Neural-network predictions (not first-principles results).

Formula & Space group & Case & Functional & Median lifetime of heat-carrying phonons [ps] \\
\hline
ZnFeMoO4 & P4122, no. 91 & at 300 K & ML-r2SCAN+U & 39.5 \\
InS & C2/m, no. 12 & at 300 K & ML-r2SCAN+rVV10 & 23.1 \\
RbCuBe3F9 & P-6c2, no. 188 & at 300 K & ML-r2SCAN meta-GGA & 1.47 \\
Hf2ON2 & I4/mmm, no. 139 & at 300 K & ML-r2SCAN meta-GGA & 33.9 \\